Neural-network predictions (not simulated directly)

When Ga₂AgSr (space group I4/mcm) is calculated with ML-r²SCAN, the heat of formation is -0.36 eV/atom.